A fitted model's guesses for real and hypothetical materials (not calculations):

Compound; Symmetry; Theory; Result
TaPtBaO₆; P312, trigonal; ML-DFT-r2SCAN; plasma energy in r2SCAN 0.7 eV
ZrCu4Si3; P4/mmm; ML-DFT-r2SCAN; plasma frequency 5.0 eV
Al₄Be₂Co; Cmcm, orthorhombic; ML-DFT-r2SCAN; plasma frequency 4.3 eV
AlCu₁₆Y₂; R3m, rhombohedral; ML-DFT-r2SCAN; plasma frequency 4.2 eV